Estimated by a model fitted to DFT

Within ML-estimated DFT-r2SCAN, silicon-vacancy-assisted migration of silicon-site iron in 4H-SiC (space group P6₃mc) (q = +2) is found to have a migration barrier of 5.62 eV.
Within ML-estimated DFT-r2SCAN, oxygen-vacancy-assisted migration of oxygen-site nitrogen in β-Ga₂O₃ (space group C2/m) (q = +3) is found to have a migration barrier of 1.94 eV.